ML estimates

amorphous Ti18.2La10.5Si6.3O64.9
functional: ML-DFT-HSE06
remark: a learned potential made the glass
predicted gap with tail states: 4.48 eV

Sr2Au3Ga6 (P-62m), neutral Sr vacancy, Sr-rich
functional: ML-DFT-r2SCAN
defect formation energy: 3.23 eV

amorphous Si31.19B2.03Zn0.68O66.1
functional: ML-r2SCAN+rVV10
remark: a learned potential made the glass
density: 2.21 g/cm³

Zr2Nb2Au (I4/mmm)
functional: ML-DFT-r2SCAN
shear modulus: 45.3 GPa

LiZn2GaS4 (I-42m)
functional: ML-DFT-r2SCAN
bulk modulus: 63 GPa

YFe2SbCo (I-43m)
functional: ML-DFT-PBEsol
bulk modulus: 131 GPa

crystalline Ti3MoC4 in contact with amorphous Al2O3
functional: ML-DFT-r2SCAN
remark: a learned potential made the glass; this method failed a lab check
effective work function: 4.16 eV

Sc6BiP2S3 (C2/m)
functional: ML-DFT-r2SCAN
remark: without LO-TO splitting
top optical phonon: 353 cm⁻¹

amorphous Si62Al33Y5 oxide
functional: an ML model of a learned potential
density: 2.49 g/cm³

CsScCdTe3(010) (Cmcm)
functional: ML-DFT-r2SCAN
surface energy: 0.22 J/m²

amorphous Si43B32Ba25 oxide
functional: ML-r2SCAN+rVV10
remark: a learned potential made the glass
Young's modulus: 46.1 GPa

SrMn(PO4)2(130) (P-1)
functional: ML-RPBE
adsorption energy of H by RPBE: -1.99 eV

PrRhGe (Pnma)
functional: ML-DFT-r2SCAN
resistivity at 300 K: 88 μΩ cm

Ta5Sb4 on 4H-SiC(000-1)
functional: ML-DFT-r2SCAN
interface energy: 1.87 J/m²

TlCaCrO4 (Pna21)
functional: ML-DFT-HSE06
predicted band gap: 1.89 eV

Sr2AlH7 (C2/c)
functional: ML-DFT-r2SCAN
remark: without LO-TO splitting
top optical phonon: 1591 cm⁻¹

Li2Cu6Ti3GeO12 (P-1)
functional: ML-r2SCAN+U
shear modulus: 49 GPa

Ba8AgP5 (P222_1), temperature: 300
functional: ML-r2SCAN+rVV10
mean lattice thermal conductivity with one isotope of each element at 300 K by the Boltzmann equation in r2SCAN: 0.92 W/(m K)

Rh (111)/single-layer Sb2Te3 contact
functional: ML-r2SCAN+rVV10
unrelaxed work of separation: 2.00 J/m²

RhIr3Zn4 (Cmme)
functional: ML-DFT-r2SCAN
predicted band gap: 0.00 eV

amorphous La48Ti31B21 oxide
functional: ML-r2SCAN+rVV10
remark: a learned potential made the glass
density: 5.07 g/cm³

Al2CS (P-4m2), calcium incorporated on the sulfur sublattice (Ca_S)
functional: ML-r2SCAN with HSE06 band edges
remark: further charges may be stable
transition level above valence band (0/-1): 1.21 eV

Pd4Pt2Ga(110) (P1)
functional: ML-DFT-r2SCAN
work function: 5.02 eV

H4Mn2WMoO12 (P-1)
functional: ML-DFT-HSE06
predicted band gap: 2.53 eV

Y2HfNi3 (C2/m)
functional: ML-DFT-r2SCAN
shear modulus: 32.7 GPa

amorphous aluminum-antimony-selenium (17 at.% Al, 7 at.% Sb and 76 at.% Se)
functional: ML-r2SCAN+rVV10
remark: a learned potential made the glass
Young's modulus: 19.5 GPa

Mg7Pd2Al2(401) (C2/m)
functional: ML-DFT-r2SCAN
surface energy: 0.98 J/m²

film of NaCl (100) (Fm-3m) on CaIn2P2 (10-10) (P6_3/mmc), lattice match 2
functional: ML-r2SCAN+rVV10 with HSE06 band edges
valence offset (film less substrate): -5.21 eV

BaCu3In2 (Cmcm)
functional: ML-DFT-r2SCAN
energy of formation: -0.19 eV per atom

Ba13Sr26Ni6Bi12S12 (Cmcm)
functional: ML-DFT-r2SCAN
energy of formation: -1.36 eV per atom

Rb2UF8 (Imm2)
functional: ML-rev-vdW-DF2
predicted band gap: 2.37 eV

YPdAu6 (I4/mmm), (001) surface
functional: ML-DFT-r2SCAN
adsorption energy of H by r2SCAN: 0.02 eV